ML-r²SCAN predicts that the PuMo2Br3Cl8(110) surface (I-4, tetragonal) has an ionization energy of 6.87 eV. ML-r²SCAN gives the SrTi6O13(110) surface (I4_1md, tetragonal) an ionization energy of 6.91 eV. ML-r²SCAN gives the TmSc3O6(011) surface (I2_12_12_1, orthorhombic) (remark: 4f levels left out) an ionization energy of 5.62 eV. ML-r2SCAN+rVV10 gives the (111) surface of YAg2ScSe4 (P2/m) an ionization energy of 5.31 eV.